{"compound": "junction between InP0.5625As0.4375 and InP grown on GaP0.875Sb0.125(110)", "method": "ML-HSE06+SOC", "remark": "this method failed a lab check", "valence band step from the second layer to the first layer [eV]": 0.33}
{"compound": "Si/In0.3125Al0.5Ga0.1875As on Si0.875Ge0.125(001)", "method": "ML-HSE06+SOC", "remark": "this method failed a lab check", "valence band step from the second layer to the first layer [eV]": -0.32}
{"compound": "junction between CdTe and Cd0.6875Zn0.3125Te grown on CdTe(110)", "method": "ML-HSE06+SOC", "remark": "this method failed a lab check", "valence band step from the second layer to the first layer [eV]": -0.06}
{"compound": "junction between In0.25Ga0.75As0.1875Sb0.8125 and GaSb0.9375As0.0625 grown on InAs(001)", "method": "ML-HSE06+SOC", "remark": "this method failed a lab check", "valence band step from the second layer to the first layer [eV]": -0.01}
{"compound": "junction between GaSb0.4375As0.5625 and In0.875Al0.125As0.125P0.875 grown on GaAs(001)", "method": "ML-HSE06+SOC", "remark": "this method failed a lab check", "valence band step from the second layer to the first layer [eV]": 0.88}
{"compound": "junction between Ga0.8125In0.1875As and Ge0.875Si0.125 grown on Si0.46875Ge0.53125(001)", "method": "ML-HSE06+SOC", "remark": "this method failed a lab check", "valence band step from the second layer to the first layer [eV]": -0.35}
{"compound": "Si0.375Ge0.5625Sn0.0625/Si0.46875Ge0.53125 on Ge(001)", "method": "ML-HSE06+SOC", "remark": "this method failed a lab check", "valence band step from the second layer to the first layer [eV]": 0.07}
{"compound": "In0.3125Ga0.6875As0.1875Sb0.8125/In0.8125Ga0.1875As0.625P0.375 on GaSb(110)", "method": "ML-HSE06+SOC", "remark": "this method failed a lab check", "valence band step from the second layer to the first layer [eV]": 0.60}
{"compound": "Zn0.1875Cd0.8125Se/In0.4375Al0.5Ga0.0625As0.75Sb0.25 on InP(110)", "method": "ML-HSE06+SOC", "remark": "this method failed a lab check", "valence band step from the second layer to the first layer [eV]": -0.92}
{"compound": "InAs0.4375P0.5625/AlAs0.8125P0.1875 on InAs(110)", "method": "ML-HSE06+SOC", "remark": "this method failed a lab check", "valence band step from the second layer to the first layer [eV]": 0.08}
{"compound": "junction between InAs and In0.3125Al0.6875As0.75Sb0.25 grown on InAs(001)", "method": "ML-HSE06+SOC", "remark": "this method failed a lab check", "valence band step from the second layer to the first layer [eV]": -0.05}
{"compound": "Si0.0625Ge0.9375/Si0.25Ge0.75 on Si0.96Ge0.04(110)", "method": "ML-HSE06+SOC", "remark": "this method failed a lab check", "valence band step from the second layer to the first layer [eV]": 0.21}
{"compound": "junction between ZnTe and In0.9375Ga0.0625As0.3125P0.6875 grown on InP(001)", "method": "ML-HSE06+SOC", "remark": "this method failed a lab check", "valence band step from the second layer to the first layer [eV]": 0.37}
{"compound": "junction between AlSb and Cd0.6875Zn0.3125Se grown on InAs(001)", "method": "ML-HSE06+SOC", "remark": "this method failed a lab check", "valence band step from the second layer to the first layer [eV]": 1.10}
{"compound": "junction between In0.4375Ga0.5625As0.375Sb0.625 and In0.8125Ga0.1875As0.375P0.625 grown on InP(001)", "method": "ML-HSE06+SOC", "remark": "this method failed a lab check", "valence band step from the second layer to the first layer [eV]": 0.92}
{"compound": "AlAs0.375Sb0.625/In0.375Al0.625As0.6875P0.3125 on In0.5Al0.5As(001)", "method": "ML-HSE06+SOC", "remark": "this method failed a lab check", "valence band step from the second layer to the first layer [eV]": 0.52}
{"compound": "junction between In0.3125Al0.6875As0.6875P0.3125 and MgS grown on GaAs(001)", "method": "ML-HSE06+SOC", "remark": "this method failed a lab check", "valence band step from the second layer to the first layer [eV]": 2.33}
{"compound": "In0.5Ga0.5As0.9375Sb0.0625/Cd0.4375Mg0.5625S on InP(001)", "method": "ML-HSE06+SOC", "remark": "this method failed a lab check", "valence band step from the second layer to the first layer [eV]": 1.89}
{"compound": "junction between InP0.0625As0.9375 and In0.3125Al0.6875As0.75Sb0.25 grown on InP(001)", "method": "ML-HSE06+SOC", "remark": "this method failed a lab check", "valence band step from the second layer to the first layer [eV]": 0.13}
{"compound": "junction between InAs and In0.375Ga0.625P0.375Sb0.625 grown on InAs(001)", "method": "ML-HSE06+SOC", "remark": "this method failed a lab check", "valence band step from the second layer to the first layer [eV]": -0.39}
{"compound": "junction between Ge0.8125Si0.1875 and Sn grown on Si0.75Ge0.25(001)", "method": "ML-HSE06+SOC", "remark": "this method failed a lab check", "valence band step from the second layer to the first layer [eV]": -0.28}
{"compound": "junction between GaP0.125As0.875 and Ga0.3125In0.6875P grown on In0.125Al0.875As(001)", "method": "ML-HSE06+SOC", "remark": "this method failed a lab check", "valence band step from the second layer to the first layer [eV]": 0.44}
{"compound": "junction between Al0.5In0.5As and Ga0.6875Al0.3125Sb grown on In0.125Al0.875Sb(001)", "method": "ML-HSE06+SOC", "remark": "this method failed a lab check", "valence band step from the second layer to the first layer [eV]": -0.50}
{"compound": "junction between Hg0.0625Zn0.1875Mg0.75S0.625Te0.375 and Cd0.8125Hg0.1875S grown on GaAs(001)", "method": "ML-HSE06+SOC", "remark": "this method failed a lab check", "valence band step from the second layer to the first layer [eV]": 0.73}
{"compound": "junction between Al0.5In0.5Sb and In0.25Al0.625Ga0.125As0.375Sb0.625 grown on In0.5Al0.5Sb(110)", "method": "ML-HSE06+SOC", "remark": "this method failed a lab check", "valence band step from the second layer to the first layer [eV]": 0.06}
{"compound": "junction between In0.1875Ga0.8125As0.6875Sb0.3125 and Zn0.3125Cd0.6875S0.75Te0.25 grown on InAs0.5625P0.4375(110)", "method": "ML-HSE06+SOC", "remark": "this method failed a lab check", "valence band step from the second layer to the first layer [eV]": 1.02}
{"compound": "junction between Al0.125In0.875P and Al0.6875Ga0.3125As0.625Sb0.375 grown on AlAs0.625P0.375(001)", "method": "ML-HSE06+SOC", "remark": "this method failed a lab check", "valence band step from the second layer to the first layer [eV]": -0.70}
{"compound": "junction between In0.3125Al0.6875As0.1875P0.8125 and Ga0.375Al0.625As grown on ZnS0.75Te0.25(001)", "method": "ML-HSE06+SOC", "remark": "this method failed a lab check", "valence band step from the second layer to the first layer [eV]": -0.43}
{"compound": "junction between GaN and In0.125Al0.3125Ga0.5625N grown on Al0.1875Ga0.8125N(10−10)", "method": "ML-HSE06+SOC", "remark": "this method failed a lab check", "valence band step from the second layer to the first layer [eV]": 0.07}
{"compound": "junction between InP0.125As0.875 and GaSb0.3125As0.6875 grown on In0.625Al0.375As(001)", "method": "ML-HSE06+SOC", "remark": "this method failed a lab check", "valence band step from the second layer to the first layer [eV]": -0.30}
{"compound": "junction between Cd0.3125Zn0.6875Se and GaSb0.0625As0.9375 grown on In0.0625Ga0.9375As(001)", "method": "ML-HSE06+SOC", "remark": "this method failed a lab check", "valence band step from the second layer to the first layer [eV]": -0.89}
{"compound": "junction between AlP0.0625As0.9375 and In0.4375Ga0.5625As0.9375P0.0625 grown on Si0.5Ge0.5(001)", "method": "ML-HSE06+SOC", "remark": "this method failed a lab check", "valence band step from the second layer to the first layer [eV]": -0.73}